Estimated by a model fitted to DFT

ScRh3 (110)/CuCl (100) was studied in surrogate r²SCAN+rVV10 (remark: this method failed a lab check: work of separation), where its work of separation equals 2.29 J/m². Within surrogate r²SCAN+rVV10, ZrH2 (101)/Al (110) is found to have a work of separation of 1.9 J/m². Within surrogate r²SCAN+rVV10, hexagonal ZnS (10-10) [4H polytype]/K2Se3 (110) is found to have a work of separation of 0.42 J/m². Within surrogate r²SCAN+rVV10, CoPt (100)/BaGeF6 (01-12) (remark: this method failed a lab check: work of separation) is found to have a work of separation of 0.58 J/m². Pt3Ge2 (100)/Ga (100) was studied in surrogate r²SCAN+rVV10, where its work of separation equals 2.74 J/m². Within surrogate r²SCAN+rVV10, P21/m ZrS3(001) on Ima2 Ca2Al2O5(010) is found to have a work of separation of 0.38 J/m². Within surrogate r²SCAN+rVV10, I41md NbAs(103) on I4/mmm Ba2ZrS4(110) (remark: this method failed a lab check: work of separation) is found to have a work of separation of 0.79 J/m². ErMg (100)/Cu2HgGeS4 (001) was studied in surrogate r²SCAN+rVV10 (remark: this method failed a lab check: work of separation), where its work of separation equals 4.22 J/m².